Surrogate-model predictions

alpha-Al2O3 in R-3c, As on Al's site next to As on Al's site by surrogate HSE06 -> binding energy (positive if they attract) (As_Al(+2) + As_Al(+2) → As_Al–As_Al(+4)) -1.64 eV
4H-SiC in P63mc, Al on C's site next to P on C's site by estimated HSE06 -> binding energy (positive if they attract) (Al_C(0) + P_C(+1) → Al_C–P_C(+1)) 0.14 eV
o-hafnium(IV) oxide in Pca2_1, W_Hf-B_Hf by ML-estimated HSE06 -> binding energy (positive if they attract) (B_Hf(-1) + W_Hf(0) → B_Hf–W_Hf(-1)) 0.3 eV